Surrogate-model predictions

When Pm3̄n V₃Sb(100)/Fm3̄m Pb(100) is calculated with ML-estimated r2SCAN+rVV10, the work of separation is 1.98 J/m^2.
We ran ML-estimated r2SCAN+rVV10 on Pm3̄m NdCd(110)/Pm3̄m HoMg(110) and found that its work of separation is 2.2 J/m^2.
We ran ML-estimated r2SCAN+rVV10 on Im3̄m Li(111)/P6₃/mmc BN(0001) (remark: this method failed a lab check: work of separation) and found that its work of separation is 0.26 J/m^2.
When Pm3̄m Cu₃Au(110)/Fd3̄m LaRh₂(110) is calculated with ML-estimated r2SCAN+rVV10, the work of separation is 3.55 J/m^2.
We ran ML-estimated r2SCAN+rVV10 on Pmmn Ag₃Sn(100)/I4/mcm Ta₂Si(101) and found that its work of separation is 2.57 J/m^2.
We ran ML-estimated r2SCAN+rVV10 on P6₃/mcm Ti₅Si₃(101̄0)/P4/mbm KAlF₄(001) (remark: this method failed a lab check: work of separation) and found that its work of separation is 0.25 J/m^2.
When Fm3̄m KCl(100)/I4̄ BPO₄(100) is calculated with ML-estimated r2SCAN+rVV10, the work of separation is 0.19 J/m^2.
We ran ML-estimated r2SCAN+rVV10 on Sr(001)/MgO(001) (remark: this method failed a lab check: a work of adhesion's change between two substrates) and found that its work of separation is 0.24 J/m^2.
We ran ML-estimated r2SCAN+rVV10 on P4/nmm CuMnAs(001) on P-3m1 SrMg2N2(0001) (remark: this method failed a lab check: work of separation) and found that its work of separation is 1.56 J/m^2.
When I4/mmm WSi₂(110)/P6₃/mmc Zr(101̄1) is calculated with ML-estimated r2SCAN+rVV10, the work of separation is 4.14 J/m^2.
We ran ML-estimated r2SCAN+rVV10 on C2/m Nb₆C₅(111̄)/Pbcn Mo₂C(010) and found that its work of separation is 4.59 J/m^2.
When Cmcm ZrSi₂(001)/P3̄m1 BaMg₂Bi₂(101̄1) is calculated with ML-estimated r2SCAN+rVV10 (remark: this method failed a lab check: work of separation), the work of separation is 0.9 J/m^2.
When Pm3̄n Nb₃Au(100)/Fm3̄m Ca(110) is calculated with ML-estimated r2SCAN+rVV10, the work of separation is 2.2 J/m^2.
We ran ML-estimated r2SCAN+rVV10 on I4₁md NbAs(101)/Fm3̄m Ag(111) and found that its work of separation is 1.87 J/m^2.
We ran ML-estimated r2SCAN+rVV10 on I4̄2m Cu₂CdGeTe₄(001)/Fm3̄m CaSe(100) and found that its work of separation is 0.63 J/m^2.
When P2₁/m PbTi₃O₇(001)/R3̄m YOF(0001) is calculated with ML-estimated r2SCAN+rVV10, the work of separation is 1.17 J/m^2.
When La(001)/TiSi(110) is calculated with ML-estimated r2SCAN+rVV10 (remark: this method has passed no lab check, and failed one on pairs that react), the work of separation is 2.33 J/m^2.
When R3̄m Ti₅Al₂C₃(0001)/P6̄m2 MoP(101̄0) is calculated with ML-estimated r2SCAN+rVV10, the work of separation is 4.54 J/m^2.
When Pm3̄m LaZn(100)/Fd3̄m ZnFe₂O₄(100) is calculated with ML-estimated r2SCAN+rVV10 (remark: this method failed a lab check: work of separation), the work of separation is 3.78 J/m^2.
When R-3m Bi(0001) on P63/mmc Ti2AlN(0001) is calculated with ML-estimated r2SCAN+rVV10, the work of separation is 1.68 J/m^2.
When Pm3̄n V₃Sb(100)/Fm3̄m ThN(100) is calculated with ML-estimated r2SCAN+rVV10, the work of separation is 2.52 J/m^2.
We ran ML-estimated r2SCAN+rVV10 on P6₃mc GaN(101̄0)/R3̄m RbLaO₂(101̄4) and found that its work of separation is 0.96 J/m^2.
When Pnma Ir₂Si(001)/Fm3̄m Rh(100) is calculated with ML-estimated r2SCAN+rVV10, the work of separation is 4.69 J/m^2.
When CuPd(110) on Al-ended V2AlC(0001) (211 MAX structure) is calculated with ML-estimated r2SCAN+rVV10 (remark: this method has passed no lab check, and failed one on pairs that react), the work of separation is 4.15 J/m^2.